{"compound": "Y3LaNSb2", "space_group": "Immm", "method": "ML-r2SCAN", "spectral width of the hyperbolic regime [eV]": 0.000}
{"compound": "Sn6 Ti4 Y1", "space_group": "I-42m", "method": "ML-r2SCAN", "spectral width of the hyperbolic regime [eV]": 0.000}
{"compound": "As2 C3 Sc8", "space_group": "C2/m", "method": "ML-r2SCAN", "spectral width of the hyperbolic regime [eV]": 0.000}
{"compound": "Cu3 La4 Mg3 Pd2", "space_group": "P-4m2", "method": "ML-r2SCAN", "spectral width of the hyperbolic regime [eV]": 0.000}
{"compound": "Au1 Ge2 Y2", "space_group": "C2/m", "method": "ML-r2SCAN+rVV10", "spectral width of the hyperbolic regime [eV]": 0.000}
{"compound": "Ru2 Zn1", "space_group": "I-4m2", "method": "ML-r2SCAN", "spectral width of the hyperbolic regime [eV]": 0.000}
{"compound": "ordered CaPt2Sn1.5Si0.5", "space_group": "P-4m2", "method": "ML-r2SCAN", "spectral width of the hyperbolic regime [eV]": 0.000}
{"compound": "Ba2 In3 Sc1", "space_group": "Cmmm", "method": "ML-r2SCAN", "spectral width of the hyperbolic regime [eV]": 0.000}